# Learned estimates of DFT results for materials that may not exist

We ran ML-r2SCAN+rVV10 with HSE06 band edges on a NdGa2 (0001) contact on ScAlN2 (010) [wurtzite (10-10)] (remark: this method failed a lab check; 4f levels left out) and found that its barrier height ΦBp is 2.54 eV.
When P-6m2 MoP(10-11) on R3m MoS2(0001) is calculated with ML-r2SCAN+rVV10 with HSE06 band edges (remark: this method failed a lab check), the barrier height ΦBp is 0.87 eV.
We ran ML-r2SCAN+rVV10 with HSE06 band edges on a hexagonal C (0001) contact on CuBSe2 (110) (remark: this method failed a lab check) and found that its barrier height ΦBp is 1.19 eV.
We ran ML-r2SCAN+rVV10 with HSE06 band edges on a Mo3B2 (110) contact on RuS2 (100) (remark: this method failed a lab check) and found that its barrier height ΦBp is 1.60 eV.
We ran ML-r2SCAN+rVV10 with HSE06 band edges on a Ta (110) contact on SnF4 (001) (remark: this method failed a lab check) and found that its barrier height ΦBp is 5.41 eV.
When R-3m PtCoO2(01-12) on Pbcn AlTaO4(010) is calculated with ML-r2SCAN+rVV10 with HSE06 band edges (remark: this method failed a lab check), the barrier height ΦBp is 2.87 eV.
When an Y5Si3 (10-10) contact on Ca4Bi2O (001) is calculated with ML-r2SCAN+rVV10 with HSE06 band edges (remark: this method failed a lab check), the barrier height ΦBp is 0.59 eV.
When a PtSn (10-10) contact on MgO (100), coincidence cell 2 is calculated with ML-r2SCAN+rVV10 with HSE06 band edges (remark: this method failed a lab check), the barrier height ΦBp is 3.15 eV.
When a TiTc (100) contact on CuScO2 (10-10) is calculated with ML-r2SCAN+rVV10 with HSE06 band edges (remark: this method failed a lab check), the barrier height ΦBp is 2.00 eV.
We ran ML-r2SCAN+rVV10 with HSE06 band edges on a HfH2 (112) contact on HfS2 (0001) (remark: this method failed a lab check) and found that its barrier height ΦBp is 1.56 eV.
We ran ML-r2SCAN+rVV10 with HSE06 band edges on a CoSi2 (111) contact on hexagonal Si3N4 (10-10), coincidence cell 2 (remark: this method failed a lab check) and found that its barrier height ΦBp is 2.29 eV.
When a TaNi2 (110) contact on SrBiO3 (010) is calculated with ML-r2SCAN+rVV10 with HSE06 band edges (remark: this method failed a lab check), the barrier height ΦBp is 1.12 eV.
We ran ML-r2SCAN+rVV10 with HSE06 band edges on a VP (10-10) contact on CaIn2P2 (0001), coincidence cell 2 (remark: this method failed a lab check) and found that its barrier height ΦBp is 0.05 eV.
When P63/mmc Tc(0001) on I-4 ZnAl2Te4(100) is calculated with ML-r2SCAN+rVV10 with HSE06 band edges (remark: this method failed a lab check), the barrier height ΦBp is 0.65 eV.
When a Mo (110) contact on tetragonal ZrO2 (101) is calculated with ML-r2SCAN+rVV10 with HSE06 band edges (remark: this method failed a lab check), the barrier height ΦBp is 4.11 eV.
We ran ML-r2SCAN+rVV10 with HSE06 band edges on Im-3m Nb(110) on R-3m RbSmO2(0001) (remark: this method failed a lab check; 4f levels left out) and found that its barrier height ΦBp is 0.68 eV.
We ran ML-r2SCAN+rVV10 with HSE06 band edges on a Nb4O5 (100) contact on LaBO3 (100) (remark: this method failed a lab check) and found that its barrier height ΦBp is 4.19 eV.
We ran ML-r2SCAN+rVV10 with HSE06 band edges on Fm-3m Ag(100) on Fm-3m RbF(100) (remark: this method failed a lab check) and found that its barrier height ΦBp is 4.59 eV.
When an Au (100) contact on hexagonal CuAlO2 (10-10), coincidence cell 2 is calculated with ML-r2SCAN+rVV10 with HSE06 band edges (remark: this method failed a lab check), the barrier height ΦBp is 1.80 eV.
We ran ML-r2SCAN+rVV10 with HSE06 band edges on a TiSi2 (010) [Cmcm] contact on Sc2Te3 (001) (remark: this method failed a lab check) and found that its barrier height ΦBp is 0.16 eV.
We ran ML-r2SCAN+rVV10 with HSE06 band edges on a LaBi (100) contact on BaMgF4 (010) (remark: this method failed a lab check) and found that its barrier height ΦBp is 7.39 eV.
We ran ML-r2SCAN+rVV10 with HSE06 band edges on a Mo (110) contact on AlNbO4 (110) (remark: this method failed a lab check) and found that its barrier height ΦBp is 4.16 eV.
When a hexagonal NbN (10-11) contact on SrF2 (111) is calculated with ML-r2SCAN+rVV10 with HSE06 band edges (remark: this method failed a lab check), the barrier height ΦBp is 7.39 eV.
When a Pt2B (0001) contact on Mg2SiO4 (100) is calculated with ML-r2SCAN+rVV10 with HSE06 band edges (remark: this method failed a lab check), the barrier height ΦBp is 3.11 eV.